| crystal | space group | functional | transverse speed of sound [km/s] |
|---|---|---|---|
| W3ScSi4 | Amm2 | ML-DFT-r2SCAN | 3.51 |
| chromium rhodium sulfide CrRh9S20 | P-1 | ML-r2SCAN+rVV10 | 3.24 |
| Y8SiTe4S3 | R-3m | ML-r2SCAN+rVV10 | 2.92 |
| La-Mg-Cu-Ga compound LaMgCuGa | F-43m | ML-DFT-r2SCAN | 2.14 |